# Properties predicted by machine learning for known or invented materials (not first-principles results)

At the ML model of a dielectric-dependent hybrid + SOC level, PbSnO3/BiLuO3 on PrScO3(001) (remark: this method failed a lab check) shows a band offset VBM(PbSnO3) − VBM(BiLuO3) of -0.51 eV.
At the ML model of a dielectric-dependent hybrid + SOC level, Ba0.5Pb0.5Hf0.25Sn0.75O3/PbSnO3 on KTaO3(001) (remark: this method failed a lab check) shows a band offset VBM(Ba0.5Pb0.5Hf0.25Sn0.75O3) − VBM(PbSnO3) of -0.24 eV.